The numbers that follow are not calculations or measurements: all are machine-learned estimates of what the specified method would give. Some random noise has been added.

Applied to the Sn(100)/W5Si3-type Mo5Si3(101) boundary decorated with 11.5 atoms of Cl per square nanometre (remark: this method has passed no lab check, and failed one on pairs that react), ML-predicted r2SCAN+rVV10 gives the relaxed work of separation (cost per unit area of detaching the film, with the impurity on the more favourable face) as 0.8 J/m².
Modelling the W(110)-on-S-ended 211 MAX-type Ti2SC(0001) interface carrying F at a dose of 1.4e15 cm^-2 (remark: this method has passed no lab check, and failed one on pairs that react) with ML-predicted r2SCAN+rVV10, one finds that the relaxed work of adhesion is 0.5 J/m2.
If ML-predicted r2SCAN+rVV10 is used for Ca(001) on Hf-ended aluminium diboride-type HfB2(0001) with 4.3e14 atoms/cm² of O trapped beneath the film (remark: this method has passed no lab check, and failed one on pairs that react), the resulting film-substrate work of separation (including relaxation, with the impurity remaining on the surface where it is more stable) is 1.7 J/m².
In this work, the interfacial work of separation (both surfaces relaxed, impurity retained by the one that binds it more strongly) for TiN(001) deposited over Cr at 0.17 monolayer coverage on YTaO4(010) (M′-fergusonite structure) (remark: not checked against measurements) at the ML-predicted r2SCAN level is about 1.34 J/m2.
Density functional theory with ML-predicted r2SCAN puts the interfacial work of separation (both surfaces relaxed, impurity retained by the one that binds it more strongly) for In(101)/B-type pentoxide-type Ta2O5(111) with Mn at a dose of 4.0e14 cm^-2 between film and substrate (remark: not checked against measurements) at 0.26 J/m².
Based on ML-predicted r2SCAN, the interfacial work of separation for Rh(111) on rutile-type IrO2(101) with 0.40 ML of O trapped beneath the film (remark: not checked against measurements) is estimated at 1.4 J/m2.
Using ML-predicted r2SCAN, we find that the work of separation (relaxed, with the impurity staying on whichever surface gives the lower energy) for Tl(0001) on W2C(101) (ζ-Fe2N structure) with S at 12.5 atoms per nm² where the two meet (remark: not checked against measurements) is about 0.6 J/m².
Here the relaxed work of separation (cost per unit area of detaching the film, with the impurity on the more favourable face) for a film of Zn(0001) on rhombohedral trifluoride-type AlF3(01-12) with O at a dose of 8.3e14 cm^-2 at the interface (remark: this method failed a lab check: a work of adhesion's change between two substrates) is given by ML-predicted r2SCAN+rVV10 as 0.37 J/m².
If you need the work of adhesion (energy per area to part the interface into relaxed surfaces, leaving the impurity where the energy is lower) for W(110) on MgO(110) (rock salt structure) with Mg at 0.86 monolayer coverage trapped beneath the film (remark: this method failed a lab check: a work of adhesion's change between two substrates), ML-predicted r2SCAN+rVV10 gives about 2.0 J/m2.
Entry for the Sn(100)/CuAl2-type Ni2B(101) interface with 6.3 atoms of O per square nanometre (remark: this method has passed no lab check, and failed one on pairs that react): ML-predicted r2SCAN+rVV10 work of separation (relaxed separated slabs minus the joined interface, per unit area, with the impurity on its preferred side) = 1.2 J/m².
Applied to Pd(111) deposited over a sheet density of 3.4e14 F atoms per cm² on polar orthorhombic hafnia-type ZrO2(210) (remark: not checked against measurements), ML-predicted r2SCAN gives the work of separation as about 1.1 J/m2.
The predicted relaxed interfacial work of separation for the Cr(110)/YSi(111) (CrB structure) interface with 8.5e14 C atoms per square centimetre (remark: not checked against measurements), using ML-predicted r2SCAN, is 2.75 J/m2.
Modelling Pt(001) on SiO2(101) (α-cristobalite structure) with C at 0.83 monolayer coverage between them (remark: this method failed a lab check: a work of adhesion's change between two substrates) with ML-predicted r2SCAN+rVV10, one finds that the relaxed interfacial work of separation is 0.3 J/m².
For the relaxed film-substrate work of separation of a film of Pt(111) on O-ended delafossite-type PtCoO2(0001) with 8.3 atoms of B per square nanometre at the interface (remark: not checked against measurements), ML-predicted r2SCAN yields 2.7 J/m2.
